triclinic Cr₂GdO₃Te₃Y (P1) by ML-r2SCAN shifted to the HSE06 gap → zero-frequency electronic refractive index 3.29
Si2Mg3 (R-3m) by ML-r2SCAN meta-GGA → ε_2^inter(1 eV) 6.5
Sc3Mo2Rh9W4 (I4/mmm) by ML-r2SCAN meta-GGA → minimum plasma frequency 3.92 eV
tetragonal Ag₁₇Al₃AsSn₄ (P4mm) by ML-r2SCAN meta-GGA → square root of the mean-square Fermi velocity 8.4 ×10⁵ m/s